ML estimates for known or invented materials (not calculations):

LiLaOS in #129; ML-r2SCAN meta-GGA; electronic permittivity: 4.7
TiSr$_{6}$O$_{8}$ in #225; ML-r2SCAN meta-GGA; electronic permittivity: 3.5